{"formula": "Na₈YPd", "sg": "Cmcm", "case": "(111) slab", "xc": "ML-r2SCAN", "surface energy per unit area [J m⁻²]": 0.3}